Values estimated by a neural network for materials that may not exist (not calculations).

the Ge (110)/K₂PtS₂ (011) heterojunction, fit 2 was studied in ML-r2SCAN+rVV10 with HSE06 band edges, where its barrier height for holes going from the film to the substrate equals 1.0 eV.
the KPrO₂ (10-14)/MgTiO₃ (01-12) heterojunction, fit 2 was studied in ML-r2SCAN+rVV10 with HSE06 band edges (remark: 4f levels left out), where its barrier height for holes going from the film to the substrate equals 0.4 eV.
Within ML-r2SCAN+rVV10 with HSE06 band edges, Cc Cu2SnS3(010) on Pnma PbBr2(101) is found to have a barrier height for holes going from the film to the substrate of 1.9 eV.
Within ML-r2SCAN+rVV10 with HSE06 band edges, the CdSiAs₂ (101)/OsAl₂ (001) heterojunction is found to have a barrier height for holes going from the film to the substrate of 0.0 eV.
the CsBr (110)/Sr₃As₄ (010) heterojunction was studied in ML-r2SCAN+rVV10 with HSE06 band edges, where its barrier height for holes going from the film to the substrate equals -3.2 eV.
the BaMg₂P₂ (0001)/Bi₂Se₃ (0001) heterojunction was studied in ML-r2SCAN+rVV10 with HSE06 band edges, where its barrier height for holes going from the film to the substrate equals 0.9 eV.
Within ML-r2SCAN+rVV10 with HSE06 band edges, the tetragonal GeO₂ (101)/ZrCl₂ (0001) heterojunction, fit 2 is found to have a barrier height for holes going from the film to the substrate of -3.5 eV.
Within ML-r2SCAN+rVV10 with HSE06 band edges, P-3m1 Ag2BaS2(0001) on P63/mmc Na3As(0001) is found to have a barrier height for holes going from the film to the substrate of -0.9 eV.
P63mc PbI2(0001) [4H polytype] on P21 HfZrO4(001) [ferroelectric hafnia (100)] was studied in ML-r2SCAN+rVV10 with HSE06 band edges, where its barrier height for holes going from the film to the substrate equals 2.0 eV.
C2/m Zn2V2O7(021) on Pm-3m BaSnO3(110) was studied in ML-r2SCAN+rVV10 with HSE06 band edges, where its barrier height for holes going from the film to the substrate equals -0.1 eV.
Within ML-r2SCAN+rVV10 with HSE06 band edges, the AlF₃ (11-20)/AgGaS₂ (101) heterojunction is found to have a barrier height for holes going from the film to the substrate of -6.4 eV.
Within ML-r2SCAN+rVV10 with HSE06 band edges, the LaCrO₃ (100)/Mg₃Nb₆O₁₁ (10-10) heterojunction is found to have a barrier height for holes going from the film to the substrate of -2.3 eV.
Within ML-r2SCAN+rVV10 with HSE06 band edges, the CuScO₂ (11-20)/BaSnO₃ (110) heterojunction, fit 3 is found to have a barrier height for holes going from the film to the substrate of 2.1 eV.
the ScTaO₄ (11-1)/SnS₂ (0001) heterojunction was studied in ML-r2SCAN+rVV10 with HSE06 band edges, where its barrier height for holes going from the film to the substrate equals -0.8 eV.
Pnma Sr3GeO(100) on Ia-3 La2O3(110) was studied in ML-r2SCAN+rVV10 with HSE06 band edges, where its barrier height for holes going from the film to the substrate equals 3.9 eV.
Within ML-r2SCAN+rVV10 with HSE06 band edges, the MgCl₂ (0001)/TiO₂ (101) [P4₂/mnm] heterojunction is found to have a barrier height for holes going from the film to the substrate of -1.5 eV.
Within ML-r2SCAN+rVV10 with HSE06 band edges, the SrTiO₃ (100)/InGaAs₂ (001) [zincblende (100)] heterojunction is found to have a barrier height for holes going from the film to the substrate of -2.5 eV.
Pm-3m CsPbF3(110) on F-43m GaSb(100) was studied in ML-r2SCAN+rVV10 with HSE06 band edges, where its barrier height for holes going from the film to the substrate equals -2.0 eV.
the CoAl₂O₄ (100)/TaRuSb (110) heterojunction was studied in ML-r2SCAN+rVV10 with HSE06 band edges, where its barrier height for holes going from the film to the substrate equals -2.2 eV.
P42/mnm ZnF2(100) on Pnma LaYO3(100) was studied in ML-r2SCAN+rVV10 with HSE06 band edges, where its barrier height for holes going from the film to the substrate equals -1.9 eV.
the Nd₂O₂Se (0001)/CaSe (100) heterojunction was studied in ML-r2SCAN+rVV10 with HSE06 band edges (remark: 4f levels left out), where its barrier height for holes going from the film to the substrate equals -0.1 eV.
Within ML-r2SCAN+rVV10 with HSE06 band edges, the InSb (110)/Lu₂O₃ (100) heterojunction is found to have a barrier height for holes going from the film to the substrate of 3.0 eV.
Cmce LaOS(110) on F-43m CdTe(110) was studied in ML-r2SCAN+rVV10 with HSE06 band edges, where its barrier height for holes going from the film to the substrate equals 0.5 eV.
the AgAlTe₂ (110)/MoSe₂ (0001) heterojunction, fit 2 was studied in ML-r2SCAN+rVV10 with HSE06 band edges, where its barrier height for holes going from the film to the substrate equals -0.2 eV.